Within ML-r2SCAN+rVV10, tetragonal ordered Si0.5Ge0.5Ag16Sb15 in I4/mmm, #139 is found to have a bulk modulus of 73 GPa. Within ML-r2SCAN with HSE06's shift, glassy Al0.44Mg0.31Y0.25O0.929N0.277 (remark: a learned potential made the glass; this method failed a lab check) is found to have an estimated Tauc gap of 4.14 eV. Within ML-r2SCAN, a neutral carbon monovacancy (V_C) in cubic Au3CTi4 in Pm-3m, #221 (C-rich) is found to have a defect formation energy of 2.21 eV. trigonal BaF6Hg2 in P-31m, #162 was studied in ML-HSE06, where its electronic permittivity equals 2.42.